tetragonal Ta4WFe5 (P4/mmm, no. 123) | ML-r2SCAN | elastic stiffness C12: 150 GPa